Machine-learning estimates, not calculations

[surrogate r2SCAN+rVV10] P63/mmc Os(10-11) on Pm-3m NbIr3(111): W_sep = 6.24 J m-2
[surrogate r2SCAN+rVV10] HfN(100)/ScAuSn(100) interface (remark: this method failed a lab check: work of separation): W_sep = 1.71 J m-2